Estimated by a model fitted to DFT

{"formula": "CaF2", "sg": "Fm-3m", "case": "Te on F's site next to a vacancy of F", "xc": "ML-hybrid DFT (HSE06)", "remark": "shallow levels aren't counted", "(+3/+2) defect level above the top of the valence band [eV]": 1.78}
{"formula": "4H-silicon carbide", "case": "fluorine dopant on a carbon site complexed with potassium in an interstitial position", "xc": "surrogate hybrid DFT (HSE06)", "remark": "shallow levels aren't counted", "(+1/0) defect level above the top of the valence band [eV]": 2.34}